Predictions of a model fitted to DFT for known or invented materials (not first-principles results)

ML-r2SCAN+rVV10 predicts that Dy3CuSbPdS7 (P4mm) has a bulk modulus of 81 GPa. ML-r2SCAN+rVV10 gives Ba2CaPt (Cmcm) a bulk modulus of 18.3 GPa. ML-DFT (r2SCAN) predicts that BeMo3TiB3 (P4mm) has a bulk modulus of 271 GPa. ML-DFT (r2SCAN) gives WRh3CuBe3 (P4/mmm) a bulk modulus of 223 GPa.